Rough figures, taken from calculations and perturbed at random.

The upper bound for the barrier height of long-range 3-D migration that approximate r2SCAN assigns to Mo_i migration in zinc(II) oxide (4+ charge state, unpaired electrons: 2) (remark: In r2SCAN a form with the displaced host atom further from the guest, or the host further rearranged, lies up to 0.8 eV below the lowest compact form) is about 0.99 eV.
Within the approximate r2SCAN approximation, the upper bound for the barrier height of long-range 3-D migration for F migration by the interstitial mechanism in Al2O3 (C2/m, θ-phase, charge -1) takes the value about 1.84 eV.
For Li_i migration in orthorhombic disilicon dinitride oxide (1+ charge state), we find the approximate r2SCAN two-dimensional migration barrier ΔE_m in the (1 0 0) plane (upper limit) to be 2.3 eV.
The entry for Ru migration by the interstitial mechanism in GaN (P63mc, wurtzite, charge +2) (remark: At the highest saddle the closed shell isn't the lowest electronic state; If the spin changes on the way, to 2 unpaired electrons, the barrier in r2SCAN could be as low as 2.25 eV; If the spin changes on the way, to 2 unpaired electrons, the barrier in HSE06 could be as low as 2.46 eV) records the approximate r2SCAN upper bound for the barrier height of long-range 3-D migration as about 3.4 eV.
Note on Ar_i migration in zircon-type hafnium orthosilicate (neutral charge state): upper bound for the barrier height of long-range 3-D migration with approximate r2SCAN is 2.7 eV.
For Ru migration by the interstitial mechanism in BeO (P63mc, wurtzite, charge +1, unpaired electrons: 1), the upper bound for the barrier height of long-range 3-D migration expected from approximate r2SCAN is 1.58 eV.
Within the approximate r2SCAN approximation, the upper bound for the barrier height of long-range 3-D migration for Co migration by the interstitial mechanism in InGaAs2 (P-4m2, ordered zinc-blende, charge +1, unpaired electrons: 2) (remark: The search reached its limit of time before it had tried every likely hop, so a lower path is likelier than usual) takes the value about 0.27 eV.
Approximate r2SCAN puts the upper bound for the barrier height of long-range 3-D migration for Ta_i migration in orthorhombic yttrium trifluoride (2+ charge state, unpaired electrons: 1) at about 1.48 eV.
The table lists the approximate r2SCAN upper bound for the barrier height of long-range 3-D migration for vacancy-assisted diffusion of substitutional tantalum on titanium sites in rutile titania (3- charge state) as about 3.13 eV.
In approximate r2SCAN, the upper bound for the barrier height of long-range 3-D migration associated with Cr_i migration in monoclinic zirconium oxide (3+ charge state, unpaired electrons: 3) is about 2.60 eV.
With approximate r2SCAN, the two-dimensional migration barrier ΔE_m in the (1 -1 0) plane (upper limit) for vacancy-assisted diffusion of substitutional strontium on germanium sites in rutile germanium oxide (6- charge state) (remark: The guest and the vacancy have formal charges of one sign, so they may repel, and be kept together only by the definition) is 2.9 eV.
